Machine-learning estimates, not calculations

At the ML-predicted r2SCAN+rVV10 level, tetragonal In(001) with an orthorhombic Ni₂Si(101) overlayer shows an ideal work of separation of 2.25 J m-2.
According to ML-predicted r2SCAN+rVV10, Pm-3m ScPd3(111) on R-3 MgPSe3(0001) (remark: this method failed a lab check: work of separation) has an ideal work of separation of 1.13 J m-2.
According to ML-predicted r2SCAN+rVV10, cubic BaSnO₃(110) with a tetragonal TiAlN₂(110) [rock salt (100)] overlayer (remark: this method failed a lab check: work of separation) has an ideal work of separation of 2.56 J m-2.
At the ML-predicted r2SCAN+rVV10 level, Im-3 IrAs3(110) on R-3c GaF3(10-14) shows an ideal work of separation of 0.79 J m-2.
At the ML-predicted r2SCAN+rVV10 level, cubic CaTe(100) with a tetragonal SrHCl(001) overlayer shows an ideal work of separation of 0.2 J m-2.
At the ML-predicted r2SCAN+rVV10 level, tetragonal Fe₂B(001) with a cubic PdCu₃(100) overlayer shows an ideal work of separation of 4.51 J m-2.
At the ML-predicted r2SCAN+rVV10 level, cubic PdGa(110) with a hexagonal Nb₃Se₄(101̄0) overlayer shows an ideal work of separation of 1.55 J m-2.
According to ML-predicted r2SCAN+rVV10, cubic Na₂S(111) with a cubic TaC(100) overlayer (remark: this method failed a lab check: work of separation) has an ideal work of separation of 0.43 J m-2.
According to ML-predicted r2SCAN+rVV10, hexagonal C(0001) with an orthorhombic PdSi(101) overlayer has an ideal work of separation of 0.39 J m-2.
At the ML-predicted r2SCAN+rVV10 level, P21/c Pt5Se4(001) on R-3m NaTmS2(10-14) (remark: this method failed a lab check: work of separation) shows an ideal work of separation of 0.8 J m-2.
According to ML-predicted r2SCAN+rVV10, the rutile-type GeO₂(101)–Na(110) interface (remark: this method failed a lab check: a work of adhesion's change between two substrates) has an ideal work of separation of 2.66 J m-2.
According to ML-predicted r2SCAN+rVV10, rhombohedral RbNdSe₂(101̄4) with a cubic AlSb(110) overlayer has an ideal work of separation of 0.48 J m-2.
At the ML-predicted r2SCAN+rVV10 level, cubic Ir(100) with a hexagonal WN(101̄2) overlayer shows an ideal work of separation of 5.89 J m-2.
At the ML-predicted r2SCAN+rVV10 level, cubic K₃OI(110) with a cubic PbSe(100) overlayer shows an ideal work of separation of 0.4 J m-2.
According to ML-predicted r2SCAN+rVV10, rhombohedral KPrO₂(0001) with a monoclinic Co₂Al₉(101) overlayer (remark: this method failed a lab check: work of separation) has an ideal work of separation of 0.58 J m-2.
According to ML-predicted r2SCAN+rVV10, cubic Na(100) with an orthorhombic MoGe₂(001) overlayer has an ideal work of separation of 1.56 J m-2.
At the ML-predicted r2SCAN+rVV10 level, orthorhombic Ba₂ZnBi₂(010) with a cubic K(110) overlayer (remark: this method failed a lab check: work of separation) shows an ideal work of separation of 0.38 J m-2.
According to ML-predicted r2SCAN+rVV10, cubic ScNi₂(110) with a cubic Mo₃Ga(110) overlayer has an ideal work of separation of 5.72 J m-2.
According to ML-predicted r2SCAN+rVV10, tetragonal Dy₂O₂Te(101) with a cubic K₂O(111) overlayer has an ideal work of separation of 0.65 J m-2.
According to ML-predicted r2SCAN+rVV10, cubic PrB₆(111) with a hexagonal AuSn(0001) overlayer has an ideal work of separation of 1.43 J m-2.
According to ML-predicted r2SCAN+rVV10, hexagonal MoTe₂(0001) with a cubic RbH(100) overlayer has an ideal work of separation of 0.3 J m-2.
At the ML-predicted r2SCAN+rVV10 level, orthorhombic PdSi(111) with a tetragonal TaAs(001) overlayer shows an ideal work of separation of 4.22 J m-2.
According to ML-predicted r2SCAN+rVV10, monoclinic Al₂O₃(100) with an orthorhombic ZrGe₂(001) overlayer (remark: this method failed a lab check: work of separation) has an ideal work of separation of 0.45 J m-2.
According to ML-predicted r2SCAN+rVV10, cubic Bi₄Si₃O₁₂(110) with a cubic ZnSe(110) overlayer has an ideal work of separation of 0.45 J m-2.
According to ML-predicted r2SCAN+rVV10, orthorhombic Rh₂S₃(010) with a tetragonal OsAl₂(101) overlayer has an ideal work of separation of 2.68 J m-2.
According to ML-predicted r2SCAN+rVV10, R-3m Y2C(0001) on I41/a BaWO4(101) (remark: this method failed a lab check: work of separation) has an ideal work of separation of 0.85 J m-2.
According to ML-predicted r2SCAN+rVV10, tetragonal TeO₂(100) with a monoclinic ScTaO₄(010) overlayer has an ideal work of separation of 0.66 J m-2.
At the ML-predicted r2SCAN+rVV10 level, Pm-3m LiTl(100) on F-43m InAs(110) (remark: this method failed a lab check: work of separation) shows an ideal work of separation of 1.11 J m-2.
According to ML-predicted r2SCAN+rVV10, TaN(101̄1) [P6̄m2] with a tetragonal Mo₃B₂(100) overlayer has an ideal work of separation of 4.73 J m-2.
According to ML-predicted r2SCAN+rVV10, I4/mmm Pt2Si(112) on P42/mnm TaO2(100) has an ideal work of separation of 1.07 J m-2.
According to ML-predicted r2SCAN+rVV10, cubic KMgH₃(110) with a cubic Fe(110) overlayer (remark: this method failed a lab check: work of separation) has an ideal work of separation of 1.79 J m-2.
According to ML-predicted r2SCAN+rVV10, cubic CaS(100) with an orthorhombic TiB(210) overlayer (remark: this method failed a lab check: work of separation) has an ideal work of separation of 1.19 J m-2.